Within ML-r2SCAN+rVV10, a bilayer of CsHg5I11 (remark: this method failed a lab check) is found to have an interfacial work of separation of 0.263 J m⁻².
Within ML-r2SCAN+rVV10, a bilayer of Ni2AsSe2 (remark: this method failed a lab check) is found to have an interfacial work of separation of 0.415 J m⁻².
Within ML-r2SCAN+rVV10, bilayer VNi2Te3 (remark: this method failed a lab check) is found to have an interfacial work of separation of 0.357 J m⁻².
a bilayer of CuS was studied in ML-r2SCAN+rVV10 (remark: this method failed a lab check), where its interfacial work of separation equals 0.382 J m⁻².
Within ML-r2SCAN+rVV10, a bilayer of BaSnF4 (remark: this method failed a lab check) is found to have an interfacial work of separation of 0.322 J m⁻².
Within ML-r2SCAN+rVV10, bilayer MgHBr (remark: this method failed a lab check) is found to have an interfacial work of separation of 0.219 J m⁻².
Within ML-r2SCAN+rVV10, a bilayer of MnSb2Te4 (remark: this method failed a lab check) is found to have an interfacial work of separation of 0.314 J m⁻².
Within ML-r2SCAN+rVV10, bilayer YO(OH) (remark: this method failed a lab check) is found to have an interfacial work of separation of 0.671 J m⁻².
a bilayer of V5P2Te4 was studied in ML-r2SCAN+rVV10 (remark: this method failed a lab check), where its interfacial work of separation equals 0.366 J m⁻².
Within ML-r2SCAN+rVV10, bilayer AgC2S2O6F6 (remark: this method failed a lab check) is found to have an interfacial work of separation of 0.157 J m⁻².
Within ML-r2SCAN+rVV10, a bilayer of ZrTeS (remark: this method failed a lab check) is found to have an interfacial work of separation of 0.283 J m⁻².
a bilayer of CuF(OH) was studied in ML-r2SCAN+rVV10 (remark: this method failed a lab check), where its interfacial work of separation equals 0.862 J m⁻².
bilayer Ta2CuS4 was studied in ML-r2SCAN+rVV10 (remark: this method failed a lab check), where its interfacial work of separation equals 0.400 J m⁻².
a bilayer of HfSiTe was studied in ML-r2SCAN+rVV10 (remark: this method failed a lab check), where its interfacial work of separation equals 0.442 J m⁻².
Within ML-r2SCAN+rVV10, a bilayer of NiPS3 (remark: this method failed a lab check) is found to have an interfacial work of separation of 0.276 J m⁻².
Within ML-r2SCAN+rVV10, a bilayer of MgBr2 (remark: this method failed a lab check) is found to have an interfacial work of separation of 0.175 J m⁻².
Within ML-r2SCAN+rVV10, a bilayer of SbAsO4 (remark: this method failed a lab check) is found to have an interfacial work of separation of 0.436 J m⁻².
a bilayer of Bi2S3 was studied in ML-r2SCAN+rVV10 (remark: this method failed a lab check), where its interfacial work of separation equals 0.271 J m⁻².
Within ML-r2SCAN+rVV10, a bilayer of CaVNb2Se6 (remark: this method failed a lab check) is found to have an interfacial work of separation of 0.346 J m⁻².
a bilayer of In2Se5 was studied in ML-r2SCAN+rVV10 (remark: this method failed a lab check), where its interfacial work of separation equals 0.317 J m⁻².
bilayer ZnPSe3 was studied in ML-r2SCAN+rVV10 (remark: this method failed a lab check), where its interfacial work of separation equals 0.260 J m⁻².
bilayer SrHI was studied in ML-r2SCAN+rVV10 (remark: this method failed a lab check), where its interfacial work of separation equals 0.251 J m⁻².
Within ML-r2SCAN+rVV10, bilayer Sr2CuO2Br2 (remark: this method failed a lab check) is found to have an interfacial work of separation of 0.297 J m⁻².
Within ML-r2SCAN+rVV10, bilayer Ta2S (remark: this method failed a lab check) is found to have an interfacial work of separation of 0.622 J m⁻².